Formula, Symmetry, Functional, Remark, Estimated electronic band gap [eV]
Ag4Mg2F9, C2/c, ML-HSE06, -, 0.15
Na2ZrSi2O7, P-1, ML-HSE06, -, 6.43
Cd3IrO6, R-3, ML-HSE06, -, 1.69
YOH·4H2O, P212121, ML-HSE06, -, 6.64
Ba5IrSb2, Pbam, ML-HSE06, -, 0.00
BiTeS4, C2, ML-evGW0, -, 1.70
NaNbS6, Cc, ML-HSE06, -, 2.45
CrHfTiO6, P42nm, ML-HSE06, -, 1.84
Rb2KZnCl5, I4/mcm, ML-HSE06, -, 5.69
Ag3HgGaTe4, P-43m, ML-HSE06, -, 0.42
NbOF3, Cm, ML-HSE06, -, 5.08
Na2PbIn2O6, C2/m, ML-HSE06, -, 2.97
Cd3Hg21Cl14F2, P-4m2, ML-HSE06, -, 0.09
CuGe13Si17P, Pm, ML-HSEsol, -, 0.25
RbMgSb, P63/mmc, ML-G0W0 with spin-orbit coupling, -, 1.74
Ca2[In3O3(OH)6](OH)·3H2O, P-1, ML-HSE06, -, 4.79
Ni2CoTa2O8, C2/c, ML-HSE06, -, 4.01
CaGd2Al2SnO8, P-1, ML-HSE06, -, 3.45
La6Sc2InSe2S4, Amm2, ML-HSE06, -, 0.00
LaAgTi2O6, Cmmm, ML-HSE06, -, 2.88
Ba2P6O17, P21/c, ML-HSE06, -, 7.47
Ta2NbCu6O12F3, Pc, ML-HSE06, -, 3.35
BiN, R3m, ML-HSE06 with spin-orbit coupling, -, 0.30
Cr3(PO4)2, P-1, ML-HSE06, -, 3.86
ThMo6Se8, R-3, ML-HSE06, -, 1.07
BiRhSeO6, P312, ML-DD-RSH-CAM with spin-orbit coupling, -, 2.79
Ba2AgNb3O10, I-4m2, ML-DD-r2SCANH, -, 2.93
Bi2Cr5O18, C2, ML-HSE06, -, 3.11
Cs2KTbF6, I4/m, ML-HSE06, 4f levels left out, 8.58
ThHf2N4, Pnma, ML-HSE06, -, 1.12
Zr3MoN5, Pnma, ML-HSE06, -, 0.00
SrLaO, C2/m, ML-HSE06, -, 0.00